FeNi4Au3 (P4/mmm) by ML-r2SCAN -> longitudinal elastic wave velocity (vl) 4.28 km/s
BaAl2SiS6 (P1) by ML-r2SCAN+rVV10 -> longitudinal elastic wave velocity (vl) 4.66 km/s
V6CdAl4 (Amm2) by ML-r2SCAN -> longitudinal elastic wave velocity (vl) 6.32 km/s
Mn3CoIr6Ru2 (Cmmm) by ML-r2SCAN -> longitudinal elastic wave velocity (vl) 5.36 km/s
MgFe2Hf3O8 (C2/m) by ML-r2SCAN+U -> longitudinal elastic wave velocity (vl) 5.62 km/s
K2MgSbB5O12 (P21) by ML-r2SCAN -> longitudinal elastic wave velocity (vl) 5.31 km/s
Ti4CuAs4 (I41/acd) by ML-r2SCAN -> longitudinal elastic wave velocity (vl) 5.85 km/s
Sr3Ir7Si2 (R-3m) by ML-r2SCAN -> longitudinal elastic wave velocity (vl) 4.48 km/s